Surrogate-model predictions

| compound | functional | remark | W_sep [J m-2] |
|---|---|---|---|
| film of B2 PrMg(100) on α-W(100) | ML-r²SCAN+rVV10 | - | 3.24 |
| Cmcm CrB(010) on R-3m As(0001) | ML-r²SCAN+rVV10 | - | 2.47 |
| film of orthorhombic Nb3B4(001) on monoclinic Pd5B2(201) | ML-r²SCAN+rVV10 | - | 4.08 |
| film of L10 MnPt(001) on tetragonal TaO2(100) | ML-r²SCAN+rVV10 | - | 2.21 |
| film of hexagonal Nb2AlC(0001) on wurtzite-stannite Cu2MgSiSe4(110) | ML-r²SCAN+rVV10 | this method failed a lab check: work of separation | 2.44 |
| film of orthorhombic Ru2Si(010) on B2 VTc(110) | ML-r²SCAN+rVV10 | - | 5.85 |
| Pm-3m TbMg(100) on P4/mmm SrNb4O6(001) | ML-r²SCAN+rVV10 | - | 2.47 |
| film of hexagonal TaSi2(10-11) on tetragonal Ta5Si3(110) | ML-r²SCAN+rVV10 | - | 4.4 |
| film of tetragonal Nb5Ge3(211) on bcc Na(110) | ML-r²SCAN+rVV10 | - | 1.22 |
| film of cubic SrO(100) on tetragonal ZrO2(101) | ML-r²SCAN+rVV10 | - | 0.72 |
| La(111)–SiC(110) (zinc blende structure) interface | ML-r²SCAN+rVV10 | this method failed its lab check | 2.95 |
| film of hexagonal WB2(0001) on orthorhombic Nb2C(100) | ML-r²SCAN+rVV10 | - | 4.79 |